Q: What does ML-DFT-r2SCAN give for SrTi2Al4ZnO12 in P2_1/c?
A: The modulus of rigidity is 56 GPa.